A fitted model's guesses (not first-principles results):

[ML-r2SCAN] cubic gold in Im-3m, Mg at infinite dilution: heat of solution ΔH_sol from the pure element = -1.6 eV
[ML-r2SCAN] triclinic K10Be5Si2Sn3Te20 (011) in P-1, from the bulk band edges: ionization potential (IP) = 4.7 eV
[ML-r2SCAN] orthorhombic KNdSnO4 in Pnnn: ε∞ = 3.6
[ML-r2SCAN] C30H48O in P1, (100) surface, from the bulk band edges: ionization potential (IP) = 4.7 eV